README: all listed values are machine-learned estimates of what the stated method would give and should not be cited as calculations or measurements. Some random noise has been added.

The pair binding energy (neutral charge states, negative if unbound) obtained with surrogate HSE06 for As occupying one Ge site in the first coordination shell of Sn on the Ge sublattice in Ge is 0.5 eV.
The surrogate HSE06 functional places the pair dissociation energy (energy needed to split the neutral pair into isolated neutral defects) for the 1NN complex of W at an interstitial site with the F_Si substitutional defect in SiGe, ordered as zinc blende (the real alloy is random) at 2.3 eV.
The defect-pair binding energy (all species neutral, positive for attraction) that surrogate HSE06 assigns to the first-neighbour pair formed by substitutional P on the W site and the Ru interstitial in WSe2 (P63/mmc) is 2.99 eV.
Within surrogate HSE06, the binding energy (energy released when two neutral defects form a neutral pair) for an interstitial Ni atom in the first coordination shell of Ru occupying one Zn site in wurtzite ZnO comes to about 1.68 eV.
Using surrogate HSE06, we find that the pair binding energy (neutral charge states, negative if unbound) for one Cl atom in an interstitial position and one Si atom in place of a host Ga atom in adjacent positions in the zinc-blende GaAs lattice is about 0.3 eV.
For the interstitial-to-cluster binding energy of a single Ru interstitial bound to a monovacancy with one In substituted in its first shell in Ge (Fd-3m) (remark: all defects neutral), surrogate HSE06 yields about 2.63 eV.
For an overlayer of Cu(001) on rock salt-type TiN(001) with an amount of B equivalent to 0.15 ML at the buried interface (remark: this method has passed no lab check, and failed one on pairs that react), the surrogate r2SCAN+rVV10 interfacial work of separation is 2.5 J/m².
As for the Sn(100)-on-LiNbO3(11-20) (lithium niobate structure) interface carrying 0.92 ML of B (remark: this method failed a lab check: a work of adhesion's change between two substrates), the work of separation (relaxed, with the impurity staying on whichever surface gives the lower energy) with surrogate r2SCAN+rVV10 comes out at 0.81 J/m2.
